K3CeBi2 (P-3m1) | ML-r2SCAN and HSE06 | total infrared intensity: 608 km/mol
Fr3Pb2F7 (I4/mmm) | ML-r²SCAN | hole density of states mass: 1.01 m_e
Al<sub>16</sub>Au<sub>9</sub>Co<sub>7</sub>Y<sub>6</sub> (Aea2) | ML-r²SCAN | lowest plasma frequency: 1.44 eV
CaIr2O4 (C2221) | ML-r2SCAN+U and HSE06 | size of hydrostatic d: 0.01 pC/N
As<sub>2</sub>O<sub>2</sub>P<sub>2</sub>Ta<sub>3</sub>Y<sub>3</sub> (P4/mmm) | ML-r2SCAN+rVV10 | width of hyperbolic range: 0.380 eV
MoNb<sub>2</sub>O<sub>9</sub>Sr<sub>3</sub> (P-3m1) | ML-r2SCAN+U | universal anisotropy index: 0.31
KSc(CO3)2 (C2/c) | ML-r2SCAN + spin-orbit coupling | valence spin splitting: 0.00 meV
Sr6YCr(BO3)6 (R-3) | ML-HSE06 | volume: 12.3 Å³/atom